A fitted model's guesses for possibly hypothetical materials (not simulated directly):

| Compound | Space group | Method | Electron band mass [m_0] |
|---|---|---|---|
| Ca2B5O9Br | Pnn2 | ML-r2SCAN | 0.62 |